Machine-learning estimates, not calculations

We ran estimated r2SCAN meta-GGA on V_C-mediated H_C diffusion in SiC (F-43m, #216) (3C, -1 charge state) and found that its migration barrier is 3.06 eV.
We ran ML-HSE06 hybrid DFT on the Na-F pair (Na_Si–F_i) in low quartz (SiO2) and found that its complex binding energy (Na_Si[-2] + F_i[-1] -> (Na_Si-F_i)[-3], > 0 is attractive) is -0.21 eV.
We ran surrogate HSE06 hybrid DFT on Ag on Zr's site next to K on Hf's site in HfZrO4 (Pc) (an ordered alloy) and found that its complex binding energy (Fermi level at the host's own trapped hole's level, > 0 is attractive) is 0.82 eV.
We ran ML-HSE06 hybrid DFT on Al on Zn's site next to B on Zn's site in wurtzite ZnO (P63mc) and found that its complex binding energy (n-type limit, E_F = E_c, > 0 is attractive) is -0.49 eV.